Neural-network predictions for real and hypothetical materials:

ML-r2SCAN run on Sr2BaSi3F18 (space group P21) finished: effective mass of holes = 26.2 m_0